Surrogate-model predictions (not simulated directly)

When the C₂H₇N₃O₃(120) surface (space group Pna2₁) is calculated with ML-r2SCAN+rVV10, the VBM depth below vacuum is 6.01 eV.